Estimates, from a fitted model

As a reference point, CdNiGe2S6 has an ML-estimated compression modulus of 57 gigapascals. The room-temperature ML-estimated band gap of La3PrB10O21 is 6.92 eV.